ordered AlAs₀.₂₅P₀.₇₅ in P4̄3m, point defect V_{As}⁰, arsenic chemical potential at its upper limit; ML-r2SCAN+rVV10; formation energy: 4.68 eV
YBa₃SbO₇ in Cmcm; ML-HSE06; predicted band gap: 4.81 eV
MoCa₃O₆ in R3̄; ML-r²SCAN; hole effective mass m_h*: 5.8 m_e
Ba₂MgB₂O₆ in R3̄m, point defect Si_{B}; ML-r2SCAN with HSE06 band edges (remark: further charges may be stable); ε(0/-) − E_v: 3.55 eV